Estimates for ideal, clean interfaces

crystal; theory; remark; work of separation W_sep [J/m^2]
tetragonal ThOTe(001)/tetragonal TlInTe2(110) stack; ML-predicted r2SCAN+rVV10; -; 0.28
tetragonal TiGa3(112)/orthorhombic HfGeTe4(010) stack; ML-predicted r2SCAN+rVV10; this method failed a lab check: work of separation; 0.57
tetragonal CuAu(110)/TiSi2-type RuAl2(001) stack; ML-predicted r2SCAN+rVV10; this method failed a lab check: work of separation; 3.04
Sr(111) on Ni2Si(101) (Co2Si structure); ML-predicted r2SCAN+rVV10; this method has passed no lab check, and failed one on pairs that react; 2.29
tetragonal Hf2Ge(101)/cubic LuS(100) stack; ML-predicted r2SCAN+rVV10; -; 1.7
tetragonal TiAl(101)/hexagonal K3As(0001) stack; ML-predicted r2SCAN+rVV10; this method failed a lab check: work of separation; 0.81
I41/amd Sn(100) on I4/mmm WSi2(101); ML-predicted r2SCAN+rVV10; -; 1.55
hexagonal V2AlC(0001)/orthorhombic AgCuS(001) stack; ML-predicted r2SCAN+rVV10; this method failed a lab check: work of separation; 3.36
tetragonal Ta3B2(100)/hexagonal Mg(0001) stack; ML-predicted r2SCAN+rVV10; -; 2.52
orthorhombic Ti3B4(001)/trigonal IrGe4(10-11) stack; ML-predicted r2SCAN+rVV10; -; 2.99
tetragonal Hf2Ge(211)/bcc Nb(100) stack; ML-predicted r2SCAN+rVV10; -; 3.66
R3m BaTiO3(11-20) on P63/mmc InGaO3(11-20); ML-predicted r2SCAN+rVV10; -; 1.48